Surrogate-model predictions

{"compound": "body-centered tetragonal In(110)/α-Ga(111)", "method": "ML-r²SCAN+rVV10", "work of interfacial separation [J/m²]": 1.16}
{"compound": "cubic LiBr(110)/HfO2(010) [Pbca]", "method": "ML-r²SCAN+rVV10", "work of interfacial separation [J/m²]": 1.32}
{"compound": "Pm-3m LaMg(100) on Cmcm CaAg(010)", "method": "ML-r²SCAN+rVV10", "work of interfacial separation [J/m²]": 1.06}
{"compound": "Pm-3m Fe4N(100) on Cmcm ZrSi(010)", "method": "ML-r²SCAN+rVV10", "work of interfacial separation [J/m²]": 5.02}
{"compound": "cubic LaRh2(110)/B2 VTc(110)", "method": "ML-r²SCAN+rVV10", "work of interfacial separation [J/m²]": 4.37}
{"compound": "rhombohedral RbDyS2(10-14)/orthorhombic PbO(100)", "method": "ML-r²SCAN+rVV10", "work of interfacial separation [J/m²]": 0.41}
{"compound": "fcc Ac(100)/hexagonal Cr2AlC(0001)", "method": "ML-r²SCAN+rVV10", "work of interfacial separation [J/m²]": 2.7}
{"compound": "Fe(110) deposited on ZrC(001) (rock salt type)", "method": "ML-r²SCAN+rVV10", "remark": "this method has passed no lab check, and failed one on pairs that react", "work of separation (WoS) [J/m²]": 3.16}
{"compound": "TaN(11-20) [P-62m]/rhombohedral RbSmSe2(10-14)", "method": "ML-r²SCAN+rVV10", "remark": "this method failed a lab check: work of separation", "work of interfacial separation [J/m²]": 0.75}
{"compound": "hexagonal MoTe2(0001)/cubic CdSe(110)", "method": "ML-r²SCAN+rVV10", "work of interfacial separation [J/m²]": 0.26}
{"compound": "Pm-3n V3Sn(100) on I-42d CuBSe2(110)", "method": "ML-r²SCAN+rVV10", "remark": "this method failed a lab check: work of separation", "work of interfacial separation [J/m²]": 1.64}
{"compound": "orthorhombic FeAl3Si2(100)/rhombohedral Ba2BiSbO6(01-12)", "method": "ML-r²SCAN+rVV10", "remark": "this method failed a lab check: work of separation", "work of interfacial separation [J/m²]": 1.15}
{"compound": "P63/mmc C(0001) on I-42d AgGaS2(110)", "method": "ML-r²SCAN+rVV10", "remark": "this method failed a lab check: work of separation", "work of interfacial separation [J/m²]": 0.23}
{"compound": "MAX-phase Ti2AlN(0001)/β-YSF(0001)", "method": "ML-r²SCAN+rVV10", "remark": "this method failed a lab check: work of separation", "work of interfacial separation [J/m²]": 1.44}
{"compound": "I41/amd Sn(100) on Ibam Ba2ZnAs2(010)", "method": "ML-r²SCAN+rVV10", "remark": "this method failed a lab check: work of separation", "work of interfacial separation [J/m²]": 0.92}
{"compound": "cubic TaC(100)/enargite-type Cu3PSe4(010)", "method": "ML-r²SCAN+rVV10", "remark": "this method failed a lab check: work of separation", "work of interfacial separation [J/m²]": 1.02}